Actually the ML-estimated modulus of rigidity of Yb3AlC2 is 60 gigapascals.
Pr4SrRu? ML-estimated modulus of rigidity is 14.7 GPa.
Worth remembering: Ce0.05Gd0.95O8Se2V has an ML-estimated shear modulus of 37.2 GPa.
entry: BeP2 | ML-estimated Hill shear modulus | 66 gigapascals